# Properties predicted by machine learning

BiInV2O8 (space group P-3m1, no. 164) | ML-r2SCAN | v_t 2.33 km s⁻¹
YSc2ZrN4 (space group R3m) | ML-r2SCAN | v_t 5.35 km s⁻¹
Ac10Y5Sc9N24 (space group P3m1) | ML-r2SCAN | v_t 3.09 km s⁻¹
ZrNbW (space group Imma, no. 74) | ML-r2SCAN | v_t 2.33 km s⁻¹
Ba2PdRhBi2 (space group P-6m2) | ML-r²SCAN+rVV10 | v_t 1.53 km s⁻¹
TaNb2Pt3 (space group Pmma) | ML-r2SCAN | v_t 2.75 km s⁻¹
NiCu8Au2 (space group C2/m) | ML-r2SCAN | v_t 2.07 km s⁻¹
Sr7Mn6O18(O2) (space group Amm2, no. 38) | ML-r2SCAN | v_t 3.86 km s⁻¹
SrLaInSi (space group Pmmm, no. 47) | ML-r2SCAN | v_t 2.33 km s⁻¹
Sc3TaNb10In2Mo4 (space group P2/m, no. 10) | ML-r2SCAN | v_t 2.40 km s⁻¹
Sc6IrGe2 (space group P-62m, no. 189) | ML-r2SCAN | v_t 2.81 km s⁻¹
Tc6H12O14P2Zn (space group P-1) | ML-r²SCAN+rVV10 | v_t 2.74 km s⁻¹
RbSrMg2GaO5 (space group P21/c) | ML-r2SCAN | v_t 3.14 km s⁻¹
SrZn8Sb6 (space group R-3, no. 148) | ML-r²SCAN+rVV10 | v_t 1.82 km s⁻¹
MnTl10Sb2Te10 (space group Fd-3m, no. 227) | ML-r²SCAN+rVV10 | v_t 1.45 km s⁻¹
MgZnCoSi2As4P2 (space group P21/m) | ML-r2SCAN | v_t 3.11 km s⁻¹
La4Sc8Co9Au3 (space group P4/mmm, no. 123) | ML-r2SCAN | v_t 2.04 km s⁻¹
Ra6Cu6O17 (space group P312, no. 149) | ML-r2SCAN | v_t 1.81 km s⁻¹
Ca4Ag5Ge3 (space group Cm, no. 8) | ML-r2SCAN | v_t 2.27 km s⁻¹
Y3Zr4FeSn4 (space group I4/mmm) | ML-r2SCAN | v_t 2.56 km s⁻¹
Ta8Ir (space group I4/mmm, no. 139) | ML-r2SCAN | v_t 2.06 km s⁻¹
ZrRh2Ag (space group P4/mmm, no. 123) | ML-r2SCAN | v_t 2.80 km s⁻¹
BaIn2Se4 (space group Cccm, no. 66) | ML-r²SCAN+rVV10 | v_t 1.81 km s⁻¹
Zn2BiGaS5 (space group Cmc21, no. 36) | ML-r²SCAN+rVV10 | v_t 2.30 km s⁻¹